Surrogate-model predictions

We ran ML-predicted r2SCAN+rVV10 on I4/mmm SrGa4(103) on I4/mcm RbN3(112) (remark: this method failed a lab check: work of separation) and found that its W$_{sep}$ is 0.44 J/m2. We ran ML-predicted r2SCAN+rVV10 on Rb$_2$SnCl$_6$ (110) [Fm$\bar{3}$m] with a LaH$_2$ (110) [Fm$\bar{3}$m] overlayer (remark: this method failed a lab check: work of separation) and found that its W$_{sep}$ is 1.61 J/m2. We ran ML-predicted r2SCAN+rVV10 on BaS$_3$ (001) [P$\bar{4}$2$_1$m] with a Ti$_6$O (10$\bar{1}$0) [P$\bar{3}$1c] overlayer (remark: this method failed a lab check: work of separation) and found that its W$_{sep}$ is 4.37 J/m2. We ran ML-predicted r2SCAN+rVV10 on InGaP$_2$ (100) [P$\bar{4}$m2] [zincblende (110)] with a Cu (111) [Fm$\bar{3}$m] overlayer (remark: this method failed a lab check: work of separation) and found that its W$_{sep}$ is 1.75 J/m2. When B$_6$As (0001) [R$\bar{3}$m] with an Y$_2$C (0001) [R$\bar{3}$m] overlayer is calculated with ML-predicted r2SCAN+rVV10 (remark: this method failed a lab check: work of separation), the W$_{sep}$ is 3.36 J/m2. We ran ML-predicted r2SCAN+rVV10 on I41md TaP(103) on P42/mnm ZnF2(110) (remark: this method failed a lab check: work of separation) and found that its W$_{sep}$ is 0.62 J/m2. When Ir$_3$Si (001) [I4/mcm] with a NbTe$_2$ (10$\bar{1}$) [C2/m] overlayer is calculated with ML-predicted r2SCAN+rVV10, the W$_{sep}$ is 1.98 J/m2. When I4/m Ti5Te4(110) on P63/mmc Cr2AlC(0001) is calculated with ML-predicted r2SCAN+rVV10, the W$_{sep}$ is 2.52 J/m2. When Fm-3m NiSi2(111) on Pm-3m Ba3SnO(111) is calculated with ML-predicted r2SCAN+rVV10, the W$_{sep}$ is 1.96 J/m2. We ran ML-predicted r2SCAN+rVV10 on CsCl (110) [Pm$\bar{3}$m] with a FeAl$_3$Si$_2$ (001) [Pbcn] overlayer (remark: this method failed a lab check: work of separation) and found that its W$_{sep}$ is 0.59 J/m2. We ran ML-predicted r2SCAN+rVV10 on MgO$_2$H$_2$ (0001) [P$\bar{3}$m1] with a ZrB$_2$ (10$\bar{1}$1) [P6/mmm] overlayer (remark: this method failed a lab check: work of separation) and found that its W$_{sep}$ is 0.68 J/m2. We ran ML-predicted r2SCAN+rVV10 on BN (0001) [P6$_3$/mmc] with a K$_2$PdCl$_6$ (111) [Fm$\bar{3}$m] overlayer and found that its W$_{sep}$ is 0.32 J/m2. We ran ML-predicted r2SCAN+rVV10 on P63/mcm Zr5Ge3(0001) on P63/mcm Zr5Si3(0001) and found that its W$_{sep}$ is 4.17 J/m2. When Cu$_3$TaS$_4$ (110) [P$\bar{4}$3m] with a Mg (0001) [P6$_3$/mmc] overlayer is calculated with ML-predicted r2SCAN+rVV10 (remark: this method failed a lab check: work of separation), the W$_{sep}$ is 0.87 J/m2. We ran ML-predicted r2SCAN+rVV10 on CaMg$_2$N$_2$ (10$\bar{1}$1) [P$\bar{3}$m1] with a Ca$_2$Sn (100) [Pnma] overlayer and found that its W$_{sep}$ is 0.84 J/m2. We ran ML-predicted r2SCAN+rVV10 on P63/mmc CaIn2P2(0001) on P21/c BaO2H2(001) and found that its W$_{sep}$ is 1.04 J/m2.